Approximate values from a learned model for materials that may not exist (not first-principles results)

At the ML-DFT (r2SCAN) level, InSr<sub>4</sub>Ba (P4/mmm, no. 123) shows a formation energy of -0.19 eV atom⁻¹. At the ML-r2SCAN with HSE06 band edges level, a Mn-on-Mg antisite in MnMgS<sub>2</sub> (Pmc2<sub>1</sub>, no. 26) (at the chemical potential limit most favorable to the defect) (remark: further charges may be stable) shows a defect formation energy at mid-gap of -0.08 eV.